Estimates from a network trained on simulations for materials that may not exist

Task: estimate the ML-r²SCAN result for ZrGe2N4 [C2].
Answer: hole mass 1.66 m_e

Q: What does ML-r2SCAN+U give for ZnAu2SiO4 [Pc]?
A: The hole mass is 1.70 m_e.